Surrogate-model predictions

P2/c InNbO4(010) on Pmmn CrSBr(001) was studied in ML-predicted r2SCAN+rVV10, where its work of separation equals 0.28 J/m².

Within ML-predicted r2SCAN+rVV10, the β-ThCl₄ (100)/orthorhombic K₂SO₄ (001) interface is found to have a work of separation of 0.18 J/m².

the h-YInO₃ (10-10)/orthorhombic CaCl₂ (100) interface was studied in ML-predicted r2SCAN+rVV10, where its work of separation equals 0.66 J/m².

the tetragonal W₂B (101)/pyrochlore-type La₂Zr₂O₇ (110) interface was studied in ML-predicted r2SCAN+rVV10 (remark: this method failed a lab check: work of separation), where its work of separation equals 1.52 J/m².

La (001)/PtSi (111) was studied in ML-predicted r2SCAN+rVV10 (remark: this method has passed no lab check, and failed one on pairs that react), where its work of separation equals 3.1 J/m².

Pm-3m LiTl(110) on P-3m1 TiTe2(0001) was studied in ML-predicted r2SCAN+rVV10, where its work of separation equals 0.81 J/m².

the tetragonal MnIr (112)/hexagonal NiSb (10-10) interface was studied in ML-predicted r2SCAN+rVV10, where its work of separation equals 2.85 J/m².

Within ML-predicted r2SCAN+rVV10, the ε-Ni₃N (10-11)/body-centered cubic Na (110) interface is found to have a work of separation of 1.65 J/m².

Within ML-predicted r2SCAN+rVV10, Ir(001) on TiSi2(010) (C54 structure) (remark: this method has passed no lab check, and failed one on pairs that react) is found to have a work of separation of 5.16 J/m².

P-3m1 CaMg2N2(10-11) on P2/c GdTaO4(11-1) was studied in ML-predicted r2SCAN+rVV10, where its work of separation equals 1.08 J/m².

Within ML-predicted r2SCAN+rVV10, the CrB-type TaB (010)/half-Heusler YPtSb (100) interface (remark: this method failed a lab check: work of separation) is found to have a work of separation of 3.16 J/m².

Within ML-predicted r2SCAN+rVV10, Pm-3m Ti3AlC(110) on Im-3m Ta(111) is found to have a work of separation of 5.08 J/m².

Within ML-predicted r2SCAN+rVV10, Ta (110)/Ta-terminated Ta₂AlC (0001) (remark: this method has passed no lab check, and failed one on pairs that react) is found to have a work of separation of 5.68 J/m².

Within ML-predicted r2SCAN+rVV10, the cubic perovskite SrMnO₃ (100)/cubic MgSe (100) interface is found to have a work of separation of 1.83 J/m².

the CsCl-type HoRh (110)/tetragonal CuInS₂ (110) interface was studied in ML-predicted r2SCAN+rVV10 (remark: this method failed a lab check: work of separation), where its work of separation equals 2.04 J/m².

Fm-3m Ir2P(100) on P42/mmc PtS(101) was studied in ML-predicted r2SCAN+rVV10 (remark: this method failed a lab check: work of separation), where its work of separation equals 2.52 J/m².